Surrogate-model predictions for real and hypothetical materials

ML-HSE06 predicts that Hg2Ag2GeO5 in P2_1, No. 4 has a predicted energy gap of 1.2 eV.
ML-HSE06 predicts that HfTi2O6 in Pnnm, No. 58 has a predicted energy gap of 4.0 eV.
ML-HSE06 predicts that Nb2ScBa3O9 in P-3m1, No. 164 has a predicted energy gap of 0.0 eV.
ML-HSE06 gives Hf3SrO in Cmcm, No. 63 a predicted energy gap of 0.0 eV.
ML-HSE06 gives Cs3SrThSc3O9 in P1 a predicted energy gap of 4.7 eV.
ML-HSE06 gives PtGe3O8 in Cmmm, No. 65 a predicted energy gap of 3.0 eV.
an ML model of an optimally tuned hybrid with spin-orbit coupling predicts that SiHgP4PtPb in I-4, No. 82 has a predicted energy gap of 0.3 eV.
ML-HSE06 predicts that LiK2As in Cmcm, No. 63 has a predicted energy gap of 1.4 eV.
ML-HSE06 predicts that W3IrYO12 in R-3, No. 148 has a predicted energy gap of 3.6 eV.
ML-HSE06 gives RbEu4Br5F5 in Ibca a predicted energy gap of 1.9 eV.
ML-HSEsol predicts that MgHgS2O8 in C2/m, No. 12 has a predicted energy gap of 4.5 eV.
ML-GW (G0W0@r²SCAN) predicts that Ag2InAlP2O8F2 in C2/c, No. 15 has a predicted energy gap of 4.8 eV.
ML-HSE06 gives HgCa15O16 in Im-3m, No. 229 a predicted energy gap of 3.7 eV.
ML-HSE06 gives Ti2HfCaO7 in P-1, No. 2 a predicted energy gap of 4.6 eV.
ML-HSE06 predicts that TiY3Mg2Te8 in R-3m, No. 166 has a predicted energy gap of 1.5 eV.
ML-HSE06 predicts that Sc3Si4SnTe6Se2 in R3m, No. 160 has a predicted energy gap of 0.0 eV.
ML-HSE06 gives PtBi2BaO6 in R3, No. 146 a predicted energy gap of 2.5 eV.
ML-HSE06 gives Cs24Pt7O28Se in P1, No. 1 a predicted energy gap of 1.3 eV.
ML-HSE06 predicts that Zr4MgSe8 in C2/m, No. 12 has a predicted energy gap of 0.0 eV.
ML-HSE06 predicts that Hf2MgN3 in Immm, No. 71 has a predicted energy gap of 0.0 eV.
an ML model of an optimally tuned hybrid with spin-orbit coupling predicts that yttrium oxytelluride in P-3m1, No. 164 has a predicted energy gap of 1.8 eV.
ML-HSE06 predicts that Ag2SnSiSe4 in I222, No. 23 has a predicted energy gap of 0.9 eV.
ML-HSE06 predicts that Cs2CaMgAs2 in P4/nmm has a predicted energy gap of 1.9 eV.
ML-HSE06 predicts that TiZr2LuY2B3O15 in Cm, No. 8 has a predicted energy gap of 4.9 eV.
ML-HSE06 predicts that Re2NS2Cl11 in C2/c, No. 15 has a predicted energy gap of 2.3 eV.
ML-HSE06 gives Hg3BaCl4O5 in Cm, No. 8 a predicted energy gap of 3.1 eV.
ML-HSE06 gives VBe35O36 in P1, No. 1 a predicted energy gap of 3.3 eV.
ML-HSE06 predicts that Rb3NbTe4 in Pnma has a predicted energy gap of 2.0 eV.
ML-HSEsol predicts that MnCo4Te4 in Fdd2, No. 43 has a predicted energy gap of 0.0 eV.
ML-HSE06 gives InZn12Cs7Se8Br8 in P1, No. 1 a predicted energy gap of 2.7 eV.
ML-DD-r²SCANH with spin-orbit coupling gives TaInS4 in I4_1md, No. 109 a predicted energy gap of 0.8 eV.
ML-HSE06 with spin-orbit coupling gives SnRb2Ge7Te11Se7 in P2_1/c, No. 14 a predicted energy gap of 1.3 eV.